Estimates, from a fitted model

# ML-estimated Debye temperature θ_D [K]; ML-estimated formation enthalpy [eV per atom]; ML-estimated Young's modulus E [GPa]
BiMnSO (P4/nmm): 209 -1.1 71
Rb0.95Rh0.05: 61.6 0.04 2.4
Sb0.672Ir0.9As0.168Se: 305 -0.54 200
NbSm3O7: 430 -3.6 180
Au2Lu2BaO7: 291 -2.3 130
CdBr2O6: 228 -0.33 38
SnScI2: 163 -1.1 33
GaV2N: 511 -0.79 240
P0.82InSb0.18: 271 -0.29 77
F: 157 -0.22 9
YbSiPt: 234 -1.1 130
Fe4Tl0.11In10.89: 268 -0.01 110
LaPt0.62Si1.38: 329 -1.1 140
VMn4In8 (I4/mmm): 235 -0.05 100
SnAg2SrTe4: 144 -0.59 32
TiAl0.6Si0.4Co2: 516 -0.62 250
CuNaSe4V: 169 -0.68 26
CdPH3O4: 315 -1.5 46
Zr2Ni0.52Fe0.48: 234 -0.29 78
SrRh4O7: 426 -1.4 180
AgH: 233 0.19 52
Ir2La2O7 (Fd-3m): 402 -2.3 180
Co2.99Y0.01As2: 357 -0.24 180
Y10Ir2.14Cd1.86: 227 -0.46 76